compound, space group, case, theory, result
tetragonal LiZnAs, No. 129, for T = 300 K, ML-r²SCAN, isotopically pure lattice thermal conductivity 3.5 W/(m·K)
Ga2ZrO5, C2/c, at 300 K, ML-r²SCAN, isotopically pure lattice thermal conductivity 3.14 W/(m·K)
TmSc2Ta3ClO10, C2221, at 300 K, ML-r²SCAN, isotopically pure lattice thermal conductivity 4.2 W/(m·K)
rhombohedral Bi₃Na₉Cd₃SnS₁₃, No. 146, temperature: 300, ML-r²SCAN, mean κ_lat at 300 K with no phonon–isotope scattering (r2SCAN phonon BTE) 0.59 W/(m·K)
trigonal SrGeIrO₆, No. 149, for T = 300 K, ML-r²SCAN, isotopically pure lattice thermal conductivity 6.7 W/(m·K)
tetragonal RuGa₃, No. 136, for T = 300 K, ML-r²SCAN, isotopically pure lattice thermal conductivity 5.9 W/(m·K)
triclinic KNaGdScS₄, No. 2, for T = 300 K, ML-r²SCAN, isotopically pure lattice thermal conductivity 2.69 W/(m·K)
tetragonal MgZnCd₂Te₄, No. 121, for T = 300 K, ML-r2SCAN+rVV10, isotopically pure lattice thermal conductivity 4.7 W/(m·K)